# Surrogate-model predictions for materials that may not exist (not simulated directly)

Cl4 Li1 O6 S3 Sc1 (space group Pnma); ML-HSE; estimated bandgap: 4.41 eV
Ca1 Cd6 Ge1 O10 Sr2 (space group P31m); ML-HSE; estimated bandgap: 1.30 eV
Bi1 S2 Sb1 Se1 (space group Pnma); ML-HSE; estimated bandgap: 1.54 eV
S2 Se1 Tl1 (space group P1); ML-HSE; estimated bandgap: 1.49 eV
tetrapalladium sulfide (space group P-42₁c); ML-HSE06+D3; estimated bandgap: 0.00 eV
InSb3(VO4)6 (space group P-4); ML-HSE; estimated bandgap: 3.99 eV
Mn3 Sn2 Te6 (space group P-31c); ML-HSE; estimated bandgap: 0.00 eV
Ba1 O5 Ru1 Sn1 (space group Pbam); ML-HSE; estimated bandgap: 1.93 eV
Cl1 Cu1 N2 O8 Si4 (space group P2₁/m); ML-HSE; estimated bandgap: 3.38 eV
Ac3 Ni1 Pd3 Si4 Sr1 (space group I-43m); ML-HSE; estimated bandgap: 0.00 eV
LiSc3S4 (space group I4/mmm); ML-HSE; estimated bandgap: 0.00 eV
CsReO2F4 (space group P-421m); ML-HSE; estimated bandgap: 5.13 eV